Task: estimate the ML-HSE06 + SOC result for In0.375Al0.3125Ga0.3125P/Al0.375Ga0.625As0.8125P0.125Sb0.0625 on Al0.4375Ga0.5625As(001) (remark: this method failed a lab check).
Answer: conduction band lineup (second layer measured from the first layer) 0.16 eV